# Estimates from a network trained on simulations (not first-principles results)

At the ML-r²SCAN+rVV10 level, SrPd₅ (0001)/NbP (001) (remark: this method failed a lab check) shows an ideal work of separation of 4.64 J/m^2. At the ML-DFT (r2SCAN) level, LiZn₄H₅(BH₄)₄ (#129) shows a compression modulus of 13.3 GPa.